Estimates, from a fitted model

For each compound: ML-estimated volume per atom [Å³]; ML-estimated volume modulus [GPa]; ML-estimated melting point [kelvins]; ML-estimated heat conductivity [W/mK]; ML-estimated hardness [HV]
Sr3I2O8: 16.70 52 1374 1.20 303
Ca(HgP)2: 22.3 57 1024 2.16 218
K2Ga2Bi2O7: 17.53 45.6 1179 1.53 338
Co2K4Sb: 36.7 15.6 751 1.21 105
NaCr6Te8: 24.4 45.6 1233 1.19 252
KSI2F: 31.6 13.0 499 0.54 73
As2Se2O9: 13.44 46.0 835 4.21 415
In5SiSb3Te: 31.6 47.4 799 1.83 260
Tb2B5F21 (P-1, no. 2): 12.87 26.5 552 2.62 304
PrMnSbS: 24.8 53 1509 2.37 271
Ti0.25Zr5.97Mn0.73Te2.05: 21.4 108 1905 5.5 626
Mn8N10Cl3: 13.27 64 1143 7.4 427
Ta0.9Mo0.1: 17.87 202 2918 35.9 311
Lu2Sb5Ir3: 21.3 126 1769 7.7 540
ErSi2MoBrO8: 15.01 57 1414 2.77 682
As3Cs3K2Si: 35.8 16.8 960 0.58 148
TlRuCl6 (P-1, no. 2): 26.0 13.3 477 0.91 113
TbAuAs2: 20.1 94 1329 14.5 274
Cu4Si4Pb4Ge4ClO28: 13.81 67 1336 2.27 548
As2PtO6: 10.54 171 1238 12.5 955
MnAs3H4O6N: 11.78 39.2 705 1.54 230
InH3Br2O8: 12.94 24.5 558 1.29 191
AsC3NO3F10: 13.16 10.6 273 1.22 144
Sr2MgP2 (Cmc21, no. 36): 26.8 47.2 1571 1.98 450